Properties predicted by machine learning for known or invented materials (not first-principles results).

amorphous N78Si11Ge11 was studied in ML-DFT-r2SCAN (remark: a learned potential made the glass), where its energy of formation equals -0.4 eV/atom. Within ML-DFT-r2SCAN, amorphous Co54Ni33Si13 (remark: a learned potential made the glass) is found to have an energy of formation of 0.0 eV/atom. amorphous Ge23Sb58Te19 was studied in ML-r²SCAN+rVV10 (remark: a learned potential made the glass), where its energy of formation equals 0.1 eV/atom. Within ML-r²SCAN+rVV10, 26.6In₂O₃-49.4ZnO-24.1SnO₂ glass (mol%) (remark: a learned potential made the glass) is found to have an energy of formation of -1.7 eV/atom. 57HfO₂–38TiO₂–5GeO₂ glass (mol%) was studied in ML-r²SCAN+rVV10 (remark: a learned potential made the glass), where its energy of formation equals -3.5 eV/atom. amorphous In58Sn32Ge10 oxide was studied in ML-r²SCAN+rVV10 (remark: a learned potential made the glass), where its energy of formation equals -1.8 eV/atom. Within ML-r²SCAN+rVV10, amorphous In37Zn32Si31 oxide (remark: a learned potential made the glass) is found to have an energy of formation of -2.2 eV/atom. Within ML-r²SCAN+rVV10, C₃₄H₂₅Si₄₁ glass (density 1.958 g/cm³) (remark: a learned potential made the glass) is found to have an energy of formation of 0.1 eV/atom.